# Surrogate-model predictions for possibly hypothetical materials

NiBaSi4O10 (space group P1) by ML-DFT-HSE06 -> predicted band gap 4.92 eV
Re3Ru2OsB9 (space group R3m) by ML-DFT-HSE06 -> predicted band gap 0.00 eV